Estimates, from a fitted model

Columns: ML-estimated volume per atom [Å³]; ML-estimated Debye temperature Θ_D [K]
Hg2Ag2Se3O12 = 14.4 208
Ca2P4S5 = 22 313
PrSiIr2 = 18.2 251
RbSe4SiTb = 29 180
F10La3ScSe3Sr2 = 17.5 319
SnP4O7 = 15.1 285
tetragonal Sr2MgTl2Cu2O8 (I4/mmm) = 13.1 353
BiO36Se6I6N6Cl3 = 16.2 205
K6S2IO8F = 19.2 263
LiInSi2H2S7 = 21 255
Tl2MnCl4 = 28 148
SrH4C4SO4 = 11.2 315
Sn2Gd4S3O7 = 16.0 346
CoNaKSi4O10 = 13.6 450
MnH6I2ClO2F2 = 16.1 187
Tl10Cd3Cl16 = 29 135